Surrogate-model predictions

With estimated HSE06, we obtain for C incorporated on the Ga sublattice neighboring Nb incorporated on the Ga sublattice in wurtzite gallium(III) nitride an E_b for (C(Ga)-Nb(Ga)) (q = 0) from C(Ga) (q = +1) + Nb(Ga) (q = 0) + e⁻ (isolated defects minus complex) of 1.01 eV.

With ML-predicted HSE06, we obtain for Zn on Zr's site next to a vacancy of O in monoclinic ZrO2 (P21/c) an E_b for neutral defects (isolated defects minus complex) of 7.09 eV.

With ML-estimated HSE06, we obtain for Zn incorporated on the Y sublattice neighboring an interstitial N atom in cubic yttria (Ia-3) an E_b for (Zn(Y)-N(i)) (q = +1) from Zn(Y) (q = -1) + N(i) (q = +2) (isolated defects minus complex) of 1.91 eV.

With ML-HSE06, we obtain for Y incorporated on the Al sublattice neighboring an interstitial F atom in corundum (aluminum oxide) an E_b for (Y(Al)-F(i)) (q = 0) from Y(Al) (q = 0) + F(i) (q = 0) (isolated defects minus complex) of 0.72 eV.

Calculations on As on O's site next to Mo on Ga's site in β-Ga2O3 (C2/m) with ML-HSE06 yield an E_b for (As(O)-Mo(Ga)) (q = -1) from As(O) (q = -1) + Mo(Ga) (q = 0) (isolated defects minus complex) of 0.45 eV.

With ML-predicted HSE06, we obtain for I on As's site next to P on Al's site in zinc-blende AlAs (F-43m) an E_b for neutral defects (isolated defects minus complex) of 1.16 eV.

With ML-predicted HSE06, we obtain for a vacancy of O next to interstitial Co in MgO (Fm-3m) an E_b for (V(O)-Co(i)) (q = +3) from V(O) (q = +1) + Co(i) (q = +2) (isolated defects minus complex) of -0.3 eV.

With ML-estimated HSE06, we obtain for a substitutional Pt dopant neighboring an interstitial Cu atom in diamond cubic silicon (Fd-3m) an E_b for (Pt(Si)-Cu(i)) (q = -1) from Pt(Si) (q = -1) + Cu(i) (q = 0) (isolated defects minus complex) of 1.05 eV.

With ML-HSE06, we obtain for Be on Zn's site next to Y on Zn's site in InGaZnO4 (P2/m) (an ordered alloy) an E_b for (Be(Zn)-Y(Zn)) (q = +2) from Be(Zn) (q = +1) + Y(Zn) (q = +1) (isolated defects minus complex) of -0.06 eV.

Calculations on N incorporated on the O sublattice neighboring Te incorporated on the O sublattice in monoclinic hafnia with ML-HSE06 yield an E_b for (N(O)-Te(O)) (q = +1) from N(O) (q = -1) + Te(O) (q = +2) (isolated defects minus complex) of 1.93 eV.

With ML-predicted HSE06, we obtain for F incorporated on the O sublattice neighboring Hf incorporated on the Zn sublattice in wurtzite zinc(II) oxide (P6_3mc) an E_b for neutral defects (isolated defects minus complex) of -0.76 eV.

With ML-HSE06, we obtain for Fe incorporated on the Si sublattice neighboring N incorporated on the O sublattice in tetragonal hafnium orthosilicate (I4_1/amd) an E_b for (Fe(Si)-N(O)) (q = -3) from Fe(Si) (q = -2) + N(O) (q = -1) (isolated defects minus complex) of -1.06 eV.

Calculations on Ca on Al's site next to Sc on Al's site in wurtzite AlN (P63mc) with surrogate HSE06 yield an E_b for (Ca(Al)-Sc(Al)) (q = 0) from Ca(Al) (q = 0) + Sc(Al) (q = 0) (isolated defects minus complex) of 0.01 eV.

With ML-predicted HSE06, we obtain for Fe incorporated on the Ti sublattice neighboring Hf incorporated on the Ti sublattice in rutile titania (P4_2/mnm) an E_b for neutral defects (isolated defects minus complex) of 0.04 eV.

With surrogate HSE06, we obtain for F incorporated on the Se sublattice neighboring Zn incorporated on the W sublattice in 2H-tungsten diselenide an E_b for E_F = E_v + E_g/2 (isolated defects minus complex) of 1.83 eV.

Calculations on a substitutional Au dopant neighboring a substitutional B dopant in cubic carbon (Fd-3m) with surrogate HSE06 yield an E_b for p-type limit, E_F = E_v (isolated defects minus complex) of 2.92 eV.

Calculations on C incorporated on the S sublattice neighboring Si incorporated on the W sublattice in 2H-tungsten disulphide with ML-estimated HSE06 yield an E_b for neutral defects (isolated defects minus complex) of 0.51 eV.

With ML-predicted HSE06, we obtain for Al on In's site next to interstitial Na in bixbyite In2O3 (Ia-3) an E_b for neutral defects (isolated defects minus complex) of 0.22 eV.

With ML-HSE06, we obtain for P incorporated on the O sublattice neighboring an interstitial Ni atom in cubic cerium dioxide an E_b for neutral defects (isolated defects minus complex) of 1.41 eV.

With ML-predicted HSE06, we obtain for Zn incorporated on the Zr sublattice neighboring Zn incorporated on the Zr sublattice in zircon-type ZrSiO4 an E_b for (Zn(Zr)-Zn(Zr)) (q = 0) from Zn(Zr) (q = 0) + Zn(Zr) (q = 0) (isolated defects minus complex) of 0.98 eV.

With ML-predicted HSE06, we obtain for C incorporated on the N sublattice neighboring Ti incorporated on the B sublattice in cubic boron nitride an E_b for (C(N)-Ti(B)) (q = -1) from C(N) (q = -1) + Ti(B) (q = 0) (isolated defects minus complex) of -0.18 eV.

With ML-predicted HSE06, we obtain for a vacancy on the Si sublattice neighboring an interstitial vanadium atom in beta-silicon nitride (P6_3/m) an E_b for (V(Si)-vanadium(i)) (q = +1) from V(Si) (q = -1) + vanadium(i) (q = +2) (isolated defects minus complex) of 4.71 eV.

With ML-predicted HSE06, we obtain for Ag incorporated on the Si sublattice neighboring Be incorporated on the Si sublattice in 4H-silicon carbide an E_b for neutral defects (isolated defects minus complex) of 0.99 eV.

Calculations on In incorporated on the Zn sublattice neighboring O incorporated on the Se sublattice in zincblende zinc(II) selenide (F-43m) with estimated HSE06 yield an E_b for p-type limit, E_F = E_v (isolated defects minus complex) of 0.15 eV.

Calculations on a Ga antisite on the As site neighboring an interstitial vanadium atom in zincblende gallium(III) arsenide (F-43m) with surrogate HSE06 yield an E_b for n-type limit, E_F = E_c (isolated defects minus complex) of 1.1 eV.

With ML-predicted HSE06, we obtain for Sn incorporated on the Si sublattice neighboring an interstitial Fe atom in low quartz (silicon dioxide) an E_b for (Sn(Si)-Fe(i)) (q = 0) from Sn(Si) (q = 0) + Fe(i) (q = 0) (isolated defects minus complex) of 0.99 eV.

With ML-predicted HSE06, we obtain for C incorporated on the O sublattice neighboring an interstitial Li atom in monoclinic ordered Hf0.5Zr0.5O2 (Pc) (long-range-ordered alloy) an E_b for (C(O)-Li(i)) (q = +5) from C(O) (q = +4) + Li(i) (q = +1) (isolated defects minus complex) of -0.36 eV.

With estimated HSE06, we obtain for an interstitial Cu atom neighboring an interstitial Li atom in diamond-cubic germanium (Fd-3m) an E_b for (Cu(i)-Li(i)) (q = 0) from Cu(i) (q = +1) + Li(i) (q = +1) + 2 e⁻ (isolated defects minus complex) of 0.08 eV.

With estimated HSE06, we obtain for B on Al's site next to Cu on La's site in rhombohedral LaAlO3 (R-3c) an E_b for (B(Al)-Cu(La)) (q = 0) from B(Al) (q = 0) + Cu(La) (q = 0) (isolated defects minus complex) of 0.55 eV.

Calculations on Ge on Zn's site next to In on Zn's site in zinc-blende ZnS (F-43m) with ML-HSE06 yield an E_b for (Ge(Zn)-In(Zn)) (q = +3) from Ge(Zn) (q = +2) + In(Zn) (q = +1) (isolated defects minus complex) of -0.74 eV.

With surrogate HSE06, we obtain for a N antisite on the O site neighboring Sn incorporated on the Si sublattice in sinoite (disilicon dinitride oxide) an E_b for (N(O)-Sn(Si)) (q = +2) from N(O) (q = +1) + Sn(Si) (q = 0) + h⁺ (isolated defects minus complex) of 0.79 eV.